| Compound | Space group | Theory | Remark | Largest spin moment within a sphere [μB] |
|---|---|---|---|---|
| CaAl2Ru2IO12 | C2/m | ML-DFT (r2SCAN) | - | 1.04 |
| PtRhIr | P3m1 | ML-DFT (r2SCAN) | - | 0.37 |
| Ru3Cd6VAlGd3O22 | I4/m | ML-DFT (r2SCAN) | - | 6.90 |
| MoCoBa2O6 | P-1 | ML-r2SCAN+U | - | 2.67 |
| CoV2Mg5GeO10 | P-6m2 | ML-r2SCAN+U | - | 2.49 |
| Al2Ni7Ca3 | R-3m | ML-DFT (r2SCAN) | - | 0.31 |
| IrNiLaCa3 | I4mm | ML-DFT (r2SCAN) | - | 0.26 |
| Cs2LiCr(SeN)6 | P21/c | ML-DFT (r2SCAN) | - | 2.66 |
| Y2CoSe4 | I-42m | ML-r2SCAN+rVV10 | - | 2.26 |
| Zn3VBa2Ge4 | P-4m2 | ML-DFT (r2SCAN) | - | 2.07 |
| TiMnGaSb2Mo | P-31m | ML-DFT (r2SCAN) | - | 3.46 |
| Ir2AgHf2 | Immm | ML-DFT (r2SCAN) | - | 0.18 |
| Co7Fe7Nb5Sc15Sb28C5 | Cm | ML-DFT (r2SCAN) | - | 2.15 |
| Ag2NiScF7 | Imm2 | ML-r2SCAN+U | - | 1.74 |
| GaPd2U | Pnma | ML-DFT (r2SCAN) | - | 2.45 |
| distrontium iridium tetroxide | P2_1/c | ML-DFT (r2SCAN) | - | 0.83 |
| Mg6ZrMnIn3Pt2 | P-4 | ML-DFT (r2SCAN) | - | 3.97 |
| Nd2FeGeO6 | P-1 | ML-r2SCAN+U | 4f moments left out | 3.45 |
| V2Y3Si3 | P6_3/mcm | ML-DFT (r2SCAN) | - | 1.68 |
| MnCrLa | I2_12_12_1 | ML-DFT (r2SCAN) | - | 3.75 |
| Zn2Cu3O5 | I4/mmm | ML-DFT (r2SCAN) | - | 0.59 |
| FeIr6Te2 | P-62m | ML-r2SCAN+rVV10 | - | 2.95 |
| Co3LuP2 | Pmmn | ML-DFT (r2SCAN) | - | 0.70 |
| Y13Ga15Co20Pd3 | Imm2 | ML-DFT (r2SCAN) | - | 1.66 |
| InFeMn2 | P4/mmm | ML-DFT (r2SCAN) | - | 3.54 |
| RuAg3O4 | P4_122 | ML-DFT (r2SCAN) | - | 1.42 |
| OsMgSr2O6 | P-1 | ML-DFT (r2SCAN) | - | 0.84 |
| PtPd4FeAs | P4/mmm | ML-DFT (r2SCAN) | - | 3.58 |
| ReCa2BaO5 | Immm | ML-DFT (r2SCAN) | - | 1.17 |
| Ga12NiEu2 | P4/nbm | ML-DFT (r2SCAN) | - | 6.84 |
| Sr2AlMoO6 | I4/mmm | ML-r2SCAN+U | - | 0.49 |
| ULiBrF4 | C2/m | ML-r2SCAN+U+rVV10 | - | 1.68 |